Estimated by a model fitted to DFT

| Crystal | Theory | Remark | Result |
|---|---|---|---|
| CaWO₄ (101)/FeAs₂ (001) junction | ML-estimated r2SCAN+rVV10 | - | separation work 0.77 J/m² |
| Fd-3m TiW(111) [bcc (111)] on P42/mnm ZnF2(100) | ML-estimated r2SCAN+rVV10 | this method failed a lab check: work of separation | separation work 2.54 J/m² |
| I4mm BaSrTi2O6(110) [perovskite (100)] on Cmcm AgCuS(010) | ML-estimated r2SCAN+rVV10 | - | separation work 0.53 J/m² |
| Be (0001) on brookite-type TiO₂ (001) | ML-estimated r2SCAN+rVV10 | this method failed a lab check: a work of adhesion's change between two substrates | ideal work of separation (W_sep) 1.43 J/m² |
| Pt (001) on Y-terminated YB₂ (112̄1) | ML-estimated r2SCAN+rVV10 | this method has passed no lab check, and failed one on pairs that react | ideal work of separation (W_sep) 4.15 J/m² |
| BiOCl (001)/ThSe₂ (100) junction | ML-estimated r2SCAN+rVV10 | - | separation work 0.31 J/m² |
| Ir (111)/LiPb (112̄0) junction | ML-estimated r2SCAN+rVV10 | - | separation work 2.72 J/m² |
| Nb₃S₄ (101̄0)/TiAl (101) junction | ML-estimated r2SCAN+rVV10 | - | separation work 2.06 J/m² |
| NbIr (110)/Cu (111) junction | ML-estimated r2SCAN+rVV10 | - | separation work 3.88 J/m² |
| Ti₂InN (0001)/Pt₃Si (110) junction | ML-estimated r2SCAN+rVV10 | - | separation work 5.45 J/m² |
| NbO (110)/ThGe (100) junction | ML-estimated r2SCAN+rVV10 | - | separation work 1.84 J/m² |
| Cr₂AlC (0001)/Pd₄Se (100) junction | ML-estimated r2SCAN+rVV10 | - | separation work 4.97 J/m² |
| P63mc AlN(10-10) on Pm-3m Sr3BiN(110) | ML-estimated r2SCAN+rVV10 | - | separation work 1.3 J/m² |
| tetragonal YSi₂ (001)/VRh₃ (100) junction | ML-estimated r2SCAN+rVV10 | - | separation work 5.7 J/m² |
| I41/amd Mo2N(001) on Cmce Ba2PdF6(100) | ML-estimated r2SCAN+rVV10 | this method failed a lab check: work of separation | separation work 1.43 J/m² |
| W₂C (101)/Co₂AlSi₂ (112̄0) junction | ML-estimated r2SCAN+rVV10 | - | separation work 3.82 J/m² |
| Cu₃Sn (100)/monoclinic MoO₂ (101̄) junction | ML-estimated r2SCAN+rVV10 | - | separation work 1.14 J/m² |
| TaMoN (001)/VB₂ (101̄2) junction | ML-estimated r2SCAN+rVV10 | - | separation work 3.37 J/m² |
| CoPt (101)/BiTi₈O₇ (010) junction | ML-estimated r2SCAN+rVV10 | - | separation work 2.97 J/m² |
| P-3m1 SrMg2Sb2(10-11) on I4/mmm RbAgO(110) | ML-estimated r2SCAN+rVV10 | - | separation work 0.61 J/m² |
| Ho (101̄1)/Sc₃InN (100) junction | ML-estimated r2SCAN+rVV10 | - | separation work 2.25 J/m² |
| Pa-3 PdSb2(110) on F-43m BN(110) | ML-estimated r2SCAN+rVV10 | this method failed a lab check: work of separation | separation work 0.79 J/m² |
| Sr₃SnO (100)/bcc W (110) junction | ML-estimated r2SCAN+rVV10 | - | separation work 2.08 J/m² |
| LiPd (101̄1)/ZrTe₅ (010) junction | ML-estimated r2SCAN+rVV10 | - | separation work 1.42 J/m² |
| Fm-3m Ir(110) on Pnma SrH2(001) | ML-estimated r2SCAN+rVV10 | this method failed a lab check: work of separation | separation work 2.55 J/m² |
| Sc (0001) on PdSi (111) | ML-estimated r2SCAN+rVV10 | this method has passed no lab check, and failed one on pairs that react | ideal work of separation (W_sep) 3.58 J/m² |
| HfN (100)/LuIr₂ (100) junction | ML-estimated r2SCAN+rVV10 | - | separation work 3.16 J/m² |
| C2/c Y2SiO5(10-1) on R-3m Sr2NI(0001) | ML-estimated r2SCAN+rVV10 | - | separation work 0.38 J/m² |
| HfB₂ (101̄1)/B₆P (101̄1) junction | ML-estimated r2SCAN+rVV10 | this method failed a lab check: work of separation | separation work 2.91 J/m² |
| CaO (100)/ZnSiN₂ (100) junction | ML-estimated r2SCAN+rVV10 | - | separation work 1.2 J/m² |
| NdPt₂ (100)/TiTc (100) junction | ML-estimated r2SCAN+rVV10 | - | separation work 4.1 J/m² |
| TaN (101̄0) [P6̄m2]/ZrB₂ (101̄1) junction | ML-estimated r2SCAN+rVV10 | - | separation work 2.81 J/m² |